Surrogate-model predictions for possibly hypothetical materials (not calculations)

CaPd(BO₃)₂ (011̄2) (R3̄, No. 148), from the bulk band edges by ML-r2SCAN → ionization energy 7.58 eV